Machine-learning estimates, not calculations

With surrogate r²SCAN+rVV10, we obtain for Pnnm CrB4(001) on P63/mmc Co(10-10) a work of interfacial separation of 4.41 J m-2. Calculations on P-31m SrSb2O6(10-11) on Pca21 ZrO2(110) with surrogate r²SCAN+rVV10 yield a work of interfacial separation of 1.95 J m-2. Calculations on an AgCl(100)/KNiF3(100) junction with surrogate r²SCAN+rVV10 yield a work of interfacial separation of 0.83 J m-2. Calculations on a film of Al(111) on rutile-structured TiO2(100) with surrogate r²SCAN+rVV10 (remark: this method failed a lab check: a work of adhesion's change between two substrates) yield a work of separation (WoS) of 1.23 J m-2. Calculations on a PtGe(011)/SrPd5(10-10) junction with surrogate r²SCAN+rVV10 yield a work of interfacial separation of 3.09 J m-2. With surrogate r²SCAN+rVV10, we obtain for a TaIrTe4(001)/tetragonal PbTiO3(100) junction (remark: this method failed a lab check: work of separation) a work of interfacial separation of 0.41 J m-2. Calculations on a ScB2(0001)/TiB2(10-11) junction with surrogate r²SCAN+rVV10 yield a work of interfacial separation of 4.79 J m-2. With surrogate r²SCAN+rVV10, we obtain for a NdRhO3(001)/RbAu(110) junction a work of interfacial separation of 1.33 J m-2. With surrogate r²SCAN+rVV10, we obtain for a CoPt(001)/BiInO3(100) junction (remark: this method failed a lab check: work of separation) a work of interfacial separation of 2.05 J m-2. Calculations on Pm-3m ScAl3(100) on P4/nmm PbClF(001) with surrogate r²SCAN+rVV10 (remark: this method failed a lab check: work of separation) yield a work of interfacial separation of 0.88 J m-2. With surrogate r²SCAN+rVV10, we obtain for a HfB2(10-11)/Ti2C(110) junction a work of interfacial separation of 4.45 J m-2. Calculations on a BaO(100)/CdO(100) junction with surrogate r²SCAN+rVV10 yield a work of interfacial separation of 0.71 J m-2. With surrogate r²SCAN+rVV10, we obtain for Fm-3m La(100) on Pnma Ba3GeO(010) (remark: this method failed a lab check: work of separation) a work of interfacial separation of 1.11 J m-2. Calculations on a Sr(0001)/BaZnF4(110) junction with surrogate r²SCAN+rVV10 (remark: this method failed a lab check: work of separation) yield a work of interfacial separation of 1.95 J m-2. Calculations on a Cr(100)/Si(100) junction with surrogate r²SCAN+rVV10 (remark: this method failed a lab check: work of separation) yield a work of interfacial separation of 3.49 J m-2. With surrogate r²SCAN+rVV10, we obtain for a W2C(101)/KSmS2(0001) junction (remark: this method failed a lab check: work of separation) a work of interfacial separation of 0.92 J m-2.